{"formula": "amorphous tungsten-tellurium (24 at.% W and 76 at.% Te)", "xc": "ML-r2SCAN+rVV10", "remark": "a learned potential made the glass", "energy of formation ΔE_f [eV atom⁻¹]": -0.03}
{"formula": "NiRu₂Pt₂", "sg": "No. 139", "xc": "ML-DFT-r2SCAN", "plasma frequency [eV]": 6.11}
{"formula": "Be13C5N2", "sg": "P-3m1", "xc": "ML-DFT-r2SCAN", "remark": "without LO-TO splitting", "highest optical phonon frequency at Γ [1/cm]": 978}
{"formula": "(100) TaSiO₃N surface", "sg": "No. 46", "xc": "ML-DFT-r2SCAN", "ionization potential [eV]": 7.17}
{"formula": "amorphous Ge58Sr37B5 oxide", "xc": "ML-r2SCAN+rVV10", "remark": "a learned potential made the glass", "density [g/cc]": 4.35}
{"formula": "amorphous Si₁₇.₁W₁₃.₄O₅₉.₈N₉.₇", "xc": "ML-r2SCAN+rVV10", "remark": "a learned potential made the glass", "energy of formation ΔE_f [eV atom⁻¹]": -2.35}
{"formula": "Cu(111) on top of La₂SiO₅(−101)", "xc": "ML-r2SCAN+rVV10 with HSE06 band edges", "E_c − E_F at the interface [eV]": 2.84}
{"formula": "β-Co(100)/trigonal ZrS₂(0001) contact", "xc": "ML-r2SCAN+rVV10 with HSE06 band edges", "remark": "this method failed a lab check", "E_c − E_F at the interface [eV]": 0.25}
{"formula": "LaPdGa6", "sg": "R-3c", "xc": "ML-r2SCAN+rVV10", "bulk modulus B_0 [GPa]": 88}
{"formula": "(20-1) La₃Ti₄Ni₇ surface", "sg": "No. 12", "xc": "ML-r2SCAN+rVV10", "workfunction [eV]": 2.97}
{"formula": "(112) ScNiGe surface", "sg": "No. 62", "xc": "ML-DFT-r2SCAN", "workfunction [eV]": 4.05}
{"formula": "Y2Os2O7", "sg": "Fd-3m", "xc": "ML-DFT-r2SCAN", "bulk modulus B_0 [GPa]": 215}